# Properties predicted by machine learning for known or invented materials (not calculations)

| formula | symmetry | system | functional | result |
|---|---|---|---|---|
| Ca2In2Ga3GeO11 | #9 | at 300 K | ML-r2SCAN | median velocity of the phonons responsible for heat conduction 2.8 km/s |
| C8H10FNBa4 | #5 | - | ML-r2SCAN + spin-orbit coupling | r2SCAN band gap with spin-orbit coupling 2.8 eV |
| Nd7ThCo16B14N2 | P-6m2 | - | ML-r2SCAN | real relative permittivity (n² − k²) at 633 nm 2 |
| CdZrAl2 | Cmcm | - | ML-r2SCAN | maximum phonon frequency 344 cm⁻¹ |